# Properties predicted by machine learning

With ML-r2SCAN, we obtain for a (100)-oriented SrBrF surface (Pnma) a surface energy of 0.36 J m-2. Calculations on manganese platinum oxide (MnPt2O6) (C2/m) with ML-r2SCAN+U and HSE06 yield an εs of 12.1.